Estimates, from a fitted model

For each compound: ML-estimated highest phonon frequency [cm⁻¹]; ML-estimated thermal conductivity λ [W/(m K)]; ML-estimated formation enthalpy [eV/at.]
potassium ytterbium oxide KYbO2 (R-3m), 506 4.32 -3.01
Na6MgO4, 479 4.30 -1.78
cadmium tin selenide Cd0.03Sn0.97Se, 167 1.31 -0.44
copper nitride CuN2 (Pa-3), 1612 11.2 0.52
Ce0.95Pr0.05 intermetallic, 191 8.2 -0.07
lithium cobalt nickel oxide Li2.91Co3Ni0.09O8, 712 3.89 -1.44
Ba2PO4, 970 2.12 -3.24
bismuth ruthenium oxide Bi5Ru2O12, 697 1.67 -1.23
PbAg2In10Mg2S20, 371 1.44 -0.77
Mn2SO4, 1011 2.31 -1.81
rubidium erbium iodide Rb3Er2I9, 157 0.469 -1.65
NaTi2O5, 904 3.54 -3.05
EuSeO3 (P21/m), 725 3.38 -2.25
HfTa5Ag6 intermetallic (C2/m), 205 25.6 0.05
TiLiGe2O6 (C2/c), 902 4.02 -2.39
NbAg3S4, 415 1.10 -0.52